Neither calculated nor measured, every value below is a machine-learned model's estimate of what the named method would find. Some random noise has been added.

Checked the ML-predicted r2SCAN+rVV10 relaxed work of separation (impurity left on the energetically preferred surface) for a film of Ag(111) on Mo-terminated Mo2B(001) (CuAl2 structure) with 9.8e14 atoms/cm² of nitrogen at the interface (remark: this method has passed no lab check, and failed one on pairs that react) and got 1.4 J m-2.
ML-predicted HSE06 | the (Br_N–Na_i) defect complex in hexagonal BN | binding energy for neutral pair from neutral constituents (energy released on pairing) | 1.0 eV
Here the incremental binding energy (separate cluster and interstitial minus the combined complex, all neutral) for one sulfur atom in an interstitial position attached to a vacant site bordered by three Al in substitutional positions in Ge is given by ML-predicted HSE06 as 4.99 eV.
When the Pt_i defect sitting between the Al0.6Si0.4O1.7 film and the Si(100) surface (remark: an idealized interface; a learned potential made the glass) is treated with ML-predicted r²SCAN, the dopant segregation energy (positive if the dopant prefers the semiconductor interior to every interface site) is about -0.4 eV.
Within ML-predicted r²SCAN, the relaxed work of separation for O-terminated PtCoO2(0001) (delafossite structure) coated with Pt(111), with a sheet density of 6.3e14 boron atoms per cm² at the boundary (remark: not checked against measurements) comes to 2.60 J m-2.
The ML-predicted HSE06 prediction for the E_bind (neutral pair from neutral constituents, positive = bound) of the tantalum-arsenic pair (Ta_Ge–As_Ge) in zinc-blende Si0.5Ge0.5 (long-range-ordered alloy) is 0.8 eV.
Question: For the interface between Cu(111) and SrF2(110) (fluorite structure) containing 3.2e14 chromium atoms per square centimetre (remark: this method failed a lab check: a work of adhesion's change between two substrates), what is the relaxed film-substrate work of separation in ML-predicted r2SCAN+rVV10? Answer: 0.8 J m-2.
For one indium atom in place of a host Si atom at the plane of contact between TaB and Si(110) (remark: an idealized interface), we find the ML-predicted r²SCAN minimum segregation energy (interface minus semiconductor interior, at the most favourable site) to be about -1.6 eV.
We report the ML-predicted HSE06 pair binding energy (neutral pair from neutral constituents, > 0 is attractive) for vanadium at a substitutional site paired with B in an interstitial position in elemental silicon-I as 2.1 eV.
ML-predicted r²SCAN | Tl(0001) bonded to W2C(111) (ζ-Fe2N structure) with fluorine at 8.2 atoms per nm² in between (remark: not checked against measurements) | separation energy per unit area (after relaxation, impurity kept on the side that minimizes the energy) | 0.59 J m-2
If ML-predicted HSE06 is used for an interstitial iron atom added to a vacancy decorated with two Sb on adjacent substitutional sites in diamond cubic Si (remark: all defects neutral), the resulting interstitial-to-cluster binding energy is 2.60 eV.
The predicted work of separation (relaxed separated slabs minus the joined interface, per unit area, with the impurity on its preferred side) for the Cu(111)/Ti-terminated Ti5Si3(10-11) (Mn5Si3 structure) junction incorporating nitrogen impurities at 9.8e14 cm⁻² (remark: not checked against measurements), using ML-predicted r²SCAN, is about 1.6 J m-2.
Turning to the Au(001)/MgO(001) (rock salt structure) interface after the addition of fluorine at 3.8 atoms per nm² (remark: not checked against measurements), the ML-predicted r²SCAN relaxed work of separation amounts to 0.73 J m-2.
Entry for W substituting for In paired with an interstitial Ti atom (W$_{In}$–Ti$_{i}$) in InP: ML-predicted HSE06 binding energy (energy released on pairing) for neutral defects = 0.94 eV.
With exchange and correlation described by ML-predicted r²SCAN, the segregation energy (negative when the best interface site is more stable than a site inside the semiconductor) for a single vanadium interstitial sitting between the Y5Ge3 film and the Si(111) surface (remark: an idealized interface) is about -2.1 eV.
According to ML-predicted HSE06, the interstitial detachment energy (cost of moving the added interstitial far from the cluster, all species neutral) for platinum at an interstitial site bound to the S2V cluster in diamond cubic elemental silicon equals 2.6 eV.
System: Ag(111) on HfO2(111) (baddeleyite structure) with carbon at 12.3 atoms per nm² trapped beneath the film (remark: not checked against measurements); functional: ML-predicted r²SCAN; relaxed separation energy per unit area: about 0.10 J m-2.
